Every entry in this file is a machine-learned estimate of what the listed functional would return, not a calculated or measured result. Some random noise has been added.

Result for Ir(111) on Sr-terminated SrHfO$_{3}$(010) with oxygen at a coverage of 0.80 ML where the two meet (remark: not checked against measurements), estimated r²SCAN level, film-substrate work of separation (including relaxation, with the impurity remaining on the surface where it is more stable): about 0.84 J m-2.
Using estimated HSE, we find that the association energy (neutral pair from neutral constituents, positive means attraction) for the complex formed by a B interstitial defect and a vanadium interstitial defect in hafnon (HfSiO₄) is 2.0 eV.
In estimated r2SCAN+rVV10, the work of separation associated with a film of Al(111) on ε-TaN-type TaN(11$\bar{2}$0) with a sheet density of 4.6e14 phosphorus atoms per cm² at the interface (remark: this method has passed no lab check, and failed one on pairs that react) is 1.4 J m-2.
The estimated HSE Eb (energy cost of separating the pair) for neutral pair from neutral constituents for a F–Br defect pair (F_C–Br_C) in cubic diamond (C) is about 6.5 eV.
If you need the total association energy (energy released when the vacancy and all dopants come together, all species neutral) for a vacancy whose nearest neighbours include two B and two Sn in diamond cubic Si (Fd3̄m, cubic), estimated HSE gives 3.1 eV.
The total binding energy (fully separated minus clustered, neutral charge states throughout) obtained with estimated HSE for a single C3GaV defect in diamond-cubic Ge (Fd-3m) is about 1.0 eV.
Based on estimated r²SCAN, the segregation energy (dopant energy at the best interface site minus that inside the semiconductor) for an extra zirconium atom between lattice sites at the Si(100) face beneath a layer of Be$_{5}$Au (remark: an idealized interface) is estimated at -1.8 eV.
Within the estimated HSE approximation, the binding energy of the complex (energy released on pairing) for neutral pair from neutral constituents for a Zr–H defect pair (ZrSi–HGe) in zinc-blende Si0.5Ge0.5 (F-43m, an ordered alloy) takes the value 2.7 eV.
For an interstitial tungsten atom at the interface between CoSi$_{2}$ (fluorite type) and Si(111) (remark: an idealized interface), the solute segregation energy (energy with the dopant at its preferred interface site less that with it in the semiconductor) at the estimated r²SCAN level of theory is -3.1 eV.
For reference, the estimated r2SCAN+rVV10 impurity-modified work of separation for VC(001) coated with Au(001), with oxygen at an areal density of 4.2 nm^-2 at the boundary (remark: this method has passed no lab check, and failed one on pairs that react) is 1.0 J m-2.
Estimated HSE predicts the E_b (neutral defects, positive means attraction) for the Hf–Cl complex (Hf_{Si}–Cl_{i}) in silicon-I to be about 2.3 eV.
With the estimated HSE functional, the binding energy (positive if they attract) (between neutral defects) for the B$_\text{i}$–Bi$_\text{Se}$ pair in SeZn works out to 2.77 eV.
The value we adopt for the estimated r2SCAN+rVV10 relaxed separation work of an overlayer of Pd(001) on TaN-terminated tungsten carbide-type TaN(10$\bar{1}$1) with carbon at 1.00 monolayer coverage at the buried interface (remark: this method has passed no lab check, and failed one on pairs that react) is 3.3 J m-2.
What does estimated r²SCAN give for the interface segregation energy of an interface between Mo$_{3}$Ga (relaxed from COD 4003990) and Si(100) containing the S_Si substitutional defect (remark: an idealized interface)? -2.7 eV.
The estimated HSE result for the binding energy (positive if they attract) (between neutral defects) of Ru on Ge's site next to interstitial Li in zinc-blende SiGe (F-43m, an ordered alloy) is about 1.5 eV.
[estimated HSE] The pair binding energy (neutral defects, positive = bound) for substitutional bromine on the selenium site complexed with substitutional bismuth on the selenium site in 2H-WSe2 (P63/mmc, #194) is 1.4 eV.
For the zinc-ruthenium pair (Zn_{i}–Ru_{Ge}) in zinc-blende SiGe (F-43m, an ordered alloy), we find the estimated HSE binding energy (positive if they attract) (between neutral defects) to be about 2.15 eV.
